Estimates, from a fitted model

For each compound: ML-estimated linear thermal expansion coefficient [ppm/°C]; ML-estimated atomic volume [Å³/atom]
B1 cerium monocarbide: 8.8 18.72
PbGdO(PO₄): 10.7 13.61
Nb₀.₁₅Ta₀.₈₅C₀.₉₈: 7.2 10.95
Nb0.92Ta0.08S0.98: 9.1 15.85
Be₃Fe₂Si₆O₁₈: 2.3 11.31
TiMn₃: 14.9 12.98
KCr(SiO₃)₂: 9.5 11.90
Ba2BeSiSe5: 14.8 26.9
Ti0.8Nb0.2: 9.3 17.58
Ni₀.₂₇Zn₀.₇₃O [Fm-3m, cubic]: 12.9 9.81
Si₂Nb₆B [P-62m, hexagonal]: 7.9 15.52
La0.92Ce0.08Sn3: 16.1 27.1
Tl₀.₉₉Sb₀.₀₁: 30.8 28.6
CeW2Si2C: 7.9 15.82
ZnAu₂: 20.0 16.08
LiBiTe₂: 23.8 28.9
Sc₂SiGeO₇: 3.9 11.64
CeTe₁.₅₇₂₅Se₀.₂₇₇₅: 16.1 30.1
Hf3SiC2: 7.7 14.26
Pt₀.₆Rh₀.₄: 8.6 14.51
TbYPd2: 14.8 21.7
CrGe2: 17.8 14.39
Mo₀.₅V₀.₅: 7.4 14.55
HfSe₀.₀₄₇C₀.₈₉₃: 7.3 13.03
Ta₀.₉₈Nb₀.₀₂Si₂: 8.3 14.45
Hf₂Ti₉Al₄Si₃C₁₁: 8.9 11.88
Cd₂InCuS₄: 6.9 23.1
Ti₀.₇₉Nb₀.₂₁: 9.4 17.59
Gd3CrO6: 9.1 13.40
Ba₃Hf₃Zr₂Ta₂N₁₂: 7.5 14.48
SrHf₂O₅: 8.5 13.37
AgAs(GeSe₃)₂: 12.8 24.5